Machine-learning estimates (not simulated directly):

We ran ML-r²SCAN with HSE06 band edges on C on O's site in CdZn4O5 (I-4) (remark: further charges may be stable) and found that its (0/-) defect level above the top of the valence band is 2.03 eV.

We ran ML-r²SCAN+rVV10 on Zn(0001) on ZrC(001) (rock salt structure) (remark: this method failed a lab check) and found that its interfacial cleavage energy is 1.71 J/m2.

When Sn and Au on each other's sites in ZrAuSn2 (Cmcm) (charge: 0) is calculated with ML-r2SCAN meta-GGA, the energy required to interchange two atoms on nearby lattice sites is 0.83 eV.

When non-crystalline Pb–Bi–O (46.3 at.% Pb, 3 at.% Bi and 50.7 at.% O) is calculated with ML-r²SCAN+rVV10 (remark: a learned potential made the glass), the E_form is -1.22 eV per atom.

When rhombohedral As₂Sn₂S (No. 166) is calculated with ML-r²SCAN+rVV10, the shear modulus G is 26.2 GPa.

We ran ML-r²SCAN+rVV10 on orthorhombic potassium tetrathiovanadate (No. 36) and found that its E_form is -1.36 eV per atom.

We ran ML-r2SCAN meta-GGA on the (310) surface of PtRe2O6 (Pbcn) and found that its workfunction is 5.66 eV.

When the TbPO₄ homobilayer is calculated with ML-r²SCAN+rVV10 (remark: this method failed a lab check), the reversible work of separation per unit interface area is 0.360 J/m2.

We ran ML-r²SCAN+rVV10 on SnO(001) deposited on NdZn(110) (remark: this method failed a lab check) and found that its work of separation (WoS) is 1.03 J/m2.

We ran ML-r²SCAN+rVV10 with HSE06 band edges on a Te_Se center in orthorhombic ordered Sb₂Se₁.₅S₁.₅ (No. 26) (under the most favorable growth conditions for the defect) (remark: further charges may be stable) and found that its E_form (EF at midgap) is 0.14 eV.

We ran ML-r²SCAN with HSE06 band edges on LaGe on a ZnTe(001) substrate (remark: this method failed a lab check) and found that its Schottky barrier height for electrons is 0.68 eV.

When InGe3Sb3 (Pnma) is calculated with ML-r²SCAN+rVV10, the E_form is 0.03 eV per atom.

When orthorhombic Sr₂₃LuSn₄O₃₂ (No. 65) is calculated with ML-r2SCAN meta-GGA, the electrical resistivity at 300 K is 52 uOhm cm.

We ran ML-r²SCAN+rVV10 with HSE06 band edges on a SrAg₅(0001) contact on Lu₂O₃(110) (remark: this method failed a lab check) and found that its Schottky barrier height for electrons is 2.06 eV.

When a (131)-oriented monoclinic CsDy₆S₄ surface (No. 12) is calculated with ML-RPBE, the DFT (RPBE) adsorption energy for H* is -0.67 eV.

We ran ML-r²SCAN+rVV10 on amorphous Ge71Pb12Ti9La8 oxide (remark: a learned potential made the glass) and found that its E_form is -2.00 eV per atom.